crystal, space group, functional, result
orthorhombic Zn7In8Al8SnS32, #42, ML-r2SCAN, electronic permittivity by r2SCAN 5.55
cubic Cs2ZrMoO6, #225, ML-r2SCAN+U and HSE06, electronic permittivity 5.30
rhombohedral Na3Fe(SO4)3, #148, ML-HSE06, electronic permittivity 2.59
cubic AgBiS2 (silver bismuth sulfide), #227, ML-r2SCAN, electronic permittivity by r2SCAN 14.0